Estimated by a model fitted to DFT

Compound; Method; Remark; Work of separation [J/m²]
Imm2 Cu2SnTe3(101) on Pnma Pt3Ge2(001); surrogate r2SCAN+rVV10; -; 1.2
ZrGe(001) [Pnma]/PtSi(101) [Pnma]; surrogate r2SCAN+rVV10; -; 2.6
VTc(111) [Pm-3m]/LiPd(10-10) [P-6m2]; surrogate r2SCAN+rVV10; -; 3.5
R-3m PdCoO2(0001) on P63/mmc Sc2O2S(0001); surrogate r2SCAN+rVV10; this method failed a lab check: work of separation; 2
P4132 Ta3Al2C(110) on Fm-3m Na2Se(110); surrogate r2SCAN+rVV10; this method failed a lab check: work of separation; 1.1
Ni(110) [Fm-3m]/ThNi2(10-10) [P6/mmm]; surrogate r2SCAN+rVV10; -; 4.3
Ti(10-10) [P63/mmc]/InGaO3(0001) [P63/mmc]; surrogate r2SCAN+rVV10; this method failed a lab check: work of separation; 5
YB2(10-10) [P6/mmm]/MgAu(110) [Pm-3m]; surrogate r2SCAN+rVV10; -; 3.1
MgGeP2(110) [I-42d]/AgScO2(01-12) [R-3m]; surrogate r2SCAN+rVV10; -; 0.8
CoGa(110) [Pm-3m]/Ti3Se4(10-10) [P63/m]; surrogate r2SCAN+rVV10; -; 1.6
Pnma YScO3(100) on Pnma GdScO3(100); surrogate r2SCAN+rVV10; -; 3.3
WO2(111)–Al(001) interface; surrogate r2SCAN+rVV10; this method has passed no lab check, and failed one on pairs that react; 1.9
R-3m KHoS2(10-14) on I-42d AgInS2(110); surrogate r2SCAN+rVV10; -; 0.7
TmAu(110) [Pm-3m]/Ta2Si(112) [I4/mcm]; surrogate r2SCAN+rVV10; -; 3.1
Ni3C(10-14) [R-3c]/HfMo2(111) [Fd-3m]; surrogate r2SCAN+rVV10; -; 5.3
CoO-ended PtCoO2(01−11)–Ir(001) interface; surrogate r2SCAN+rVV10; this method has passed no lab check, and failed one on pairs that react; 3.1
Pnma Co2Si(001) on Pm-3m HfRu(100); surrogate r2SCAN+rVV10; -; 4.8
Ni3Se2(10-11) [R32]/PdHg(111) [P4/mmm]; surrogate r2SCAN+rVV10; -; 1.6
P-6m2 ZrTe(11-20) on Fm-3m Pd(100); surrogate r2SCAN+rVV10; -; 3.2
Hf5Ge3(10-10) [P63/mcm]/In(101) [I4/mmm]; surrogate r2SCAN+rVV10; -; 2.5
LaMg2(111) [Fd-3m]/YGe(001) [Cmcm]; surrogate r2SCAN+rVV10; -; 1.7
GdGaO3(001) [Pnma]/AlP(110) [F-43m]; surrogate r2SCAN+rVV10; -; 2.1
HfN(100) [Fm-3m]/InGaO3(10-12) [P63/mmc]; surrogate r2SCAN+rVV10; this method failed a lab check: work of separation; 3.3
KDyS2(0001) [R-3m]/BaZnF4(010) [Cmc21]; surrogate r2SCAN+rVV10; -; 0.3
IrO2(101) [P42/mnm]/Bi2O2Se(112) [I4/mmm]; surrogate r2SCAN+rVV10; this method failed a lab check: work of separation; 0.8
R-3m CuGaO2(01-12) on Immm Li2PdO2(001); surrogate r2SCAN+rVV10; -; 1.1
Pa(110) [I4/mmm]/NiSi(011) [Pnma]; surrogate r2SCAN+rVV10; -; 3.9
LaOF(001) [P4/nmm]/SrAgP(10-14) [P63/mmc]; surrogate r2SCAN+rVV10; -; 1.3
MgO2H2(0001) [P-3m1]/CaZn2P2(0001) [P-3m1]; surrogate r2SCAN+rVV10; -; 0.4
HoHg(100) [Pm-3m]/Zr3Ge(100) [P42/n]; surrogate r2SCAN+rVV10; -; 2.9
Ni(111) [Fm-3m]/LuRh2(100) [Fd-3m]; surrogate r2SCAN+rVV10; -; 3.5
Ti5Se4(100) [I4/m]/ZrRh3(100) [Pm-3m]; surrogate r2SCAN+rVV10; -; 2.6